Surrogate-model predictions for real and hypothetical materials (not simulated directly)

Calculations on Rb2B2S5 (C2/c, #15) with ML-r²SCAN yield a total intensity of the IR-active modes of 1988 km/mol.
With ML-r²SCAN, we obtain for HfW (Cmcm, #63) a reflectivity at the dip wavelength of 47.2 %.
Calculations on La2Ni5Pd4 (C2/m) with ML-r²SCAN yield a shear sound velocity of 2.31 km s⁻¹.
With ML-r²SCAN, we obtain for SrPd4SnP2 (P4/mmm) an interband contribution to ε2 at 2 eV of 11.0.
With ML-r²SCAN, we obtain for a (0 1 0)-oriented Nb3V7Si3Mo2 surface (Pna2_1, #33) a direction-averaged surface stress (tensile positive) of 2.45 N/m.
With ML-r²SCAN, we obtain for Ca3Co6Sn4Ge2 (I4/mmm, #139) an elastic constant C44 of 46.8 GPa.
Calculations on KPdF5 (P212121) with ML-r²SCAN yield a cohesion energy calculated with SO coupling of 3.33 eV per atom.
With ML-r²SCAN, we obtain for Ca30Zn3Sn5Rh2 (Pnnn, #48) a minimum plasma frequency of 1.06 eV.
Calculations on Ca3In (Pm-3m, #221) with ML-r²SCAN yield a Debye temperature (ΘD) of 269 K.
With ML-r²SCAN+rVV10, we obtain for LiScO2 (I-42d) (at 300 K) a median free path of the heat carriers of 33.3 nm.
With ML-r²SCAN, we obtain for La12Ru6In (Im-3, #204) a solar absorptance αs (opaque) of 38.7 %.
With ML-r²SCAN, we obtain for CaMnGaAl2 (I4mm, #107) a negative ratio of transverse to axial strain of 0.226.